| crystal | space group | case | functional | remark | result |
|---|---|---|---|---|---|
| SiC | P3m1 | In_Si center | an ML model of the study of a defect (r2SCAN, against HSE06's band edges) | further charges may be stable | defect formation energy at mid-gap under the most favorable growth conditions 3.4 eV |
| HfSrN2 | P4/nmm | V_Hf center, in the growth that favours it most | ML-r2SCAN with HSE06 band edges | further charges may be stable | formation energy for E_F in the middle of the band gap 5.3 eV |